Predictions of a model fitted to DFT for materials that may not exist:

LiOPaSe2 in Cmcm, no. 63 by ML-r2SCAN meta-GGA -> average electron effective mass 5.7 m_0
amorphous silicon boron oxynitride (B/(Si+B) = 0.03, N/(N+O) = 0.58) by ML-r2SCAN+rVV10 (remark: a learned potential made the glass) -> Young modulus 179 GPa